Machine-learning estimates, not calculations

* tetragonal Fe2B(001)/rock-salt TbAs(100) interface: surrogate r2SCAN+rVV10 work of separation W_sep 2.55 J/m2
* CuAu(101)–ZnGa2O4(001) interface: surrogate r2SCAN+rVV10 (remark: this method failed a lab check: a work of adhesion's change between two substrates) work of separation W_sep 0.98 J/m2
* D03 Fe3Si(111)/orthorhombic InVO4(010) interface: surrogate r2SCAN+rVV10 (remark: this method failed a lab check: work of separation) work of separation W_sep 2.23 J/m2
* tetragonal Pd4S(110)/cubic GaAs(100) interface: surrogate r2SCAN+rVV10 (remark: this method failed a lab check: work of separation) work of separation W_sep 2.33 J/m2
* Pnma CaSnO3(010) on Cmc21 Rb2Se3(010): surrogate r2SCAN+rVV10 work of separation W_sep 0.81 J/m2
* Ir(111)–Si-terminated V3Si(111) interface: surrogate r2SCAN+rVV10 (remark: this method has passed no lab check, and failed one on pairs that react) work of separation W_sep 5.02 J/m2
* tetragonal K2PdCl4(001)/marcasite-type OsSb2(101) interface: surrogate r2SCAN+rVV10 work of separation W_sep 0.34 J/m2
* orthorhombic perovskite SrRuO3(100)/cubic Ca(110) interface: surrogate r2SCAN+rVV10 work of separation W_sep 3.64 J/m2